Machine-learning estimates, not calculations

ceria (CeO$_2$) in Fm$\bar{3}$m, pair made of Sc substituting for Ce and Ga substituting for O | ML-estimated HSE06 | E$_b$ (Ga$_{O}^{•••••}$ + Sc$_{Ce}$′ → (Ga$_{O}$-Sc$_{Ce}$)$^{••••}$, isolated defects minus complex): 1.89 eV
ordered Hf$_{0.5}$Zr$_{0.5}$O$_2$ in Pc, pair made of Ta substituting for Hf and Ba substituting for Hf, an ordered alloy | ML-HSE06 | E$_b$ (E$_F$ at midgap, isolated defects minus complex): 0.51 eV
wurtzite aluminum nitride, pair made of a K interstitial and O substituting for N | surrogate HSE06 | E$_b$ (O$_{N}$′ + K$_{i}^{•}$ → (O$_{N}$-K$_{i}$)$^{×}$, isolated defects minus complex): 1.43 eV
beta-gallium oxide in C2/m, pair made of a Co interstitial and a Cl interstitial | ML-HSE06 | E$_b$ (E$_F$ at midgap, isolated defects minus complex): -0.37 eV
alpha-quartz silica, pair made of Nb substituting for Si and Ga substituting for Si | ML-predicted HSE06 | E$_b$ (neutral defects, isolated defects minus complex): 4.38 eV
cubic BAs in F-43m, Na on B's site next to O on As's site | ML-predicted HSE06 | E$_b$ (Na$_{B}$′′ + O$_{As}^{×}$ → (Na$_{B}$-O$_{As}$)′′, isolated defects minus complex): 2.37 eV
cubic gallium arsenide, pair made of Zr substituting for Ga and Zn substituting for Ga | ML-predicted HSE06 | E$_b$ (Zn$_{Ga}$′ + Zr$_{Ga}^{•}$ → (Zn$_{Ga}$-Zr$_{Ga}$)$^{×}$, isolated defects minus complex): 0.32 eV
alpha-Al2O3 in R-3c, Fe on Al's site next to Zn on Al's site | ML-predicted HSE06 | E$_b$ (E$_F$ at midgap, isolated defects minus complex): 0.13 eV
2H-MoS2 in P63/mmc, Hf on Mo's site next to P on S's site | ML-estimated HSE06 | E$_b$ (E$_F$ at midgap, isolated defects minus complex): -0.54 eV
anatase TiO2 in I41/amd, Zr on Ti's site next to a vacancy of O | ML-estimated HSE06 | E$_b$ (Zr$_{Ti}^{×}$ + V$_{O}^{••}$ → (Zr$_{Ti}$-V$_{O}$)$^{••}$, isolated defects minus complex): -0.21 eV
zinc-blende indium phosphide in F$\bar{4}$3m, pair made of a Mn interstitial and Si substituting for P | estimated HSE06 | E$_b$ (Si$_{P}$′ + Mn$_{i}^{•}$ → (Si$_{P}$-Mn$_{i}$)$^{×}$, isolated defects minus complex): 0.63 eV
alpha-quartz GeO2 in P3121, S on O's site next to Zr on Ge's site | ML-estimated HSE06 | E$_b$ (S$_{O}^{•}$ + Zr$_{Ge}^{×}$ → (S$_{O}$-Zr$_{Ge}$)$^{•}$, isolated defects minus complex): 0.27 eV